Crystal; Space group; System; Theory; Valence band maximum below the vacuum level [eV]
Np2AgLiO2Te2(20-1) slab; Cm, #8; from the bulk band edges; ML-r2SCAN meta-GGA; 3.65
GaLiK2Sb2(130) slab; Ibam, #72; from the bulk band edges; ML-HSE06 hybrid DFT; 3.43
KFeO2 (potassium monoferrite); Pnnm, #58; (001) slab, from the bulk band edges; ML-r2SCAN meta-GGA; 4.82
Mo2GeSe4(001) slab; P21/c, #14; from the bulk band edges; ML-r2SCAN+rVV10; 5.04
MgK2S2(010) slab; Immm, #71; from the bulk band edges; ML-r2SCAN meta-GGA; 4.49
AuGe2Si21O48(110) slab; C2, #5; from the bulk band edges; ML-r2SCAN meta-GGA; 7.22
Ti3N4 (trititanium tetranitride); Pnma, #62; (101) slab, from the bulk band edges; ML-r2SCAN meta-GGA; 5.39
CrSrP2O7(02-3) slab; P-1, #2; from the bulk band edges; ML-HSE06 hybrid DFT; 6.07
Hf2Mg3O7(010) slab; Aea2, #41; from the bulk band edges; ML-HSE06 hybrid DFT; 7.36
KCdAlTe3; C2/c; (11-1) surface, from the bulk band edges; ML-r2SCAN meta-GGA; 4.95
Ba2VP3Pd2O14(110) slab; P-4, #81; from the bulk band edges; ML-HSE06 hybrid DFT; 6.63
RbI4; P21/c; (100) surface, from the bulk band edges; ML-r2SCAN+rVV10; 6.13